Learned estimates of DFT results for real and hypothetical materials

ML-r²SCAN with HSE06's shift gives amorphous As28Ge20Se52 (remark: a learned potential made the glass; this method failed a lab check) a predicted Tauc gap energy ET of 1.42 eV.
ML-r²SCAN with HSE06's shift predicts that glassy 36Ta2O5·31.7ZrO2·24.5HfO2·7.9Al2O3 (remark: a learned potential made the glass; this method failed a lab check) has a predicted Tauc gap energy ET of 4.83 eV.
ML-r²SCAN with HSE06's shift gives amorphous W39In26As8Se27 (remark: a learned potential made the glass; this method failed a lab check) a predicted Tauc gap energy ET of 1.61 eV.
ML-r²SCAN with HSE06's shift gives glassy Hf12Sb54Te11Se23 (remark: a learned potential made the glass; this method failed a lab check) a predicted Tauc gap energy ET of 0.64 eV.
ML-r²SCAN with HSE06's shift predicts that glassy 34.2Y2O3·36.2SrO·29.5SiO2 (remark: a learned potential made the glass; this method failed a lab check) has a predicted Tauc gap energy ET of 5.40 eV.
ML-r²SCAN with HSE06's shift predicts that amorphous Al64La28Ta8 oxide (remark: a learned potential made the glass; this method failed a lab check) has a predicted Tauc gap energy ET of 5.64 eV.
ML-r²SCAN with HSE06's shift gives amorphous Ga21Te33S46 (remark: a learned potential made the glass; this method failed a lab check) a predicted Tauc gap energy ET of 0.78 eV.
ML-r²SCAN with HSE06's shift gives glassy Al0.58Mg0.42O0.554N0.491 (remark: a learned potential made the glass; this method failed a lab check) a predicted Tauc gap energy ET of 3.61 eV.
ML-r²SCAN with HSE06's shift gives glassy Al0.56Ca0.31Si0.13O1.079N0.221 (remark: a learned potential made the glass; this method failed a lab check) a predicted Tauc gap energy ET of 4.94 eV.
ML-r²SCAN with HSE06's shift gives glassy 91.3TiO2·8.7B2O3 (remark: a learned potential made the glass; this method failed a lab check) a predicted Tauc gap energy ET of 4.02 eV.
ML-r²SCAN with HSE06's shift predicts that glassy 67.3GeO2·17.3SiO2·13.3TiO2·2Nb2O5 (remark: a learned potential made the glass; this method failed a lab check) has a predicted Tauc gap energy ET of 5.02 eV.
ML-r²SCAN with HSE06's shift predicts that amorphous Ge56Ti15Al15Ba14 oxide (remark: a learned potential made the glass; this method failed a lab check) has a predicted Tauc gap energy ET of 4.69 eV.
ML-r²SCAN with HSE06's shift gives amorphous Cu41Si33Ge26 oxide (remark: a learned potential made the glass; this method failed a lab check) a predicted Tauc gap energy ET of 4.26 eV.
ML-r²SCAN with HSE06's shift predicts that glassy 25.8Ga2O3·40.3GeO2·34ZnO (remark: a learned potential made the glass; this method failed a lab check) has a predicted Tauc gap energy ET of 3.33 eV.
ML-r²SCAN with HSE06's shift predicts that amorphous W86Ca14 oxynitride with 25% N (remark: a learned potential made the glass; this method failed a lab check) has a predicted Tauc gap energy ET of 3.40 eV.
ML-r²SCAN with HSE06's shift gives glassy 41SiO2·36TiO2·23ZrO2 (remark: a learned potential made the glass; this method failed a lab check) a predicted Tauc gap energy ET of 4.47 eV.
ML-r²SCAN with HSE06's shift gives glassy As49Te22S29 (remark: a learned potential made the glass; this method failed a lab check) a predicted Tauc gap energy ET of 1.09 eV.
ML-r²SCAN with HSE06's shift predicts that glassy 93Ta2O5·7Ga2O3 (remark: a learned potential made the glass; this method failed a lab check) has a predicted Tauc gap energy ET of 4.69 eV.
ML-r²SCAN with HSE06's shift predicts that glassy Ge6Te25Se69 (remark: a learned potential made the glass; this method failed a lab check) has a predicted Tauc gap energy ET of 1.02 eV.
ML-r²SCAN with HSE06's shift predicts that glassy 71.4TiO2·20.5SiO2·8.1In2O3 (remark: a learned potential made the glass; this method failed a lab check) has a predicted Tauc gap energy ET of 4.14 eV.
ML-r²SCAN with HSE06's shift gives glassy Sb12Te48Se40 (remark: a learned potential made the glass; this method failed a lab check) a predicted Tauc gap energy ET of 0.70 eV.
ML-r²SCAN with HSE06's shift predicts that amorphous Hf46Cu22Ge18Si14 oxynitride with 23% N (remark: a learned potential made the glass; this method failed a lab check) has a predicted Tauc gap energy ET of 3.81 eV.
ML-r²SCAN with HSE06's shift predicts that amorphous As31W16Si46S7 (remark: a learned potential made the glass; this method failed a lab check) has a predicted Tauc gap energy ET of 1.53 eV.
ML-r²SCAN with HSE06's shift gives amorphous Hf88Mg12 oxynitride with 38% N (remark: a learned potential made the glass; this method failed a lab check) a predicted Tauc gap energy ET of 3.50 eV.
ML-r²SCAN with HSE06's shift predicts that glassy Ge12Sb43Se45 (remark: a learned potential made the glass; this method failed a lab check) has a predicted Tauc gap energy ET of 0.73 eV.
ML-r²SCAN with HSE06's shift predicts that amorphous Ge17Ga8Se75 (remark: a learned potential made the glass; this method failed a lab check) has a predicted Tauc gap energy ET of 1.61 eV.
ML-r²SCAN with HSE06's shift predicts that glassy Ge47Te31S22 (remark: a learned potential made the glass; this method failed a lab check) has a predicted Tauc gap energy ET of 0.56 eV.
ML-r²SCAN with HSE06's shift predicts that glassy Y25As12Se63 (remark: a learned potential made the glass; this method failed a lab check) has a predicted Tauc gap energy ET of 1.99 eV.
ML-r²SCAN with HSE06's shift gives glassy B0.68Al0.32O0.719N0.521 (remark: a learned potential made the glass; this method failed a lab check) a predicted Tauc gap energy ET of 5.09 eV.
ML-r²SCAN with HSE06's shift gives amorphous Ti37Ge35Nb28 oxide (remark: a learned potential made the glass; this method failed a lab check) a predicted Tauc gap energy ET of 4.33 eV.
ML-r²SCAN with HSE06's shift predicts that glassy 41.8Lu2O3·58.2WO3 (remark: a learned potential made the glass; this method failed a lab check) has a predicted Tauc gap energy ET of 4.30 eV.
ML-r²SCAN with HSE06's shift gives amorphous Ta46W34La20 oxide (remark: a learned potential made the glass; this method failed a lab check) a predicted Tauc gap energy ET of 4.35 eV.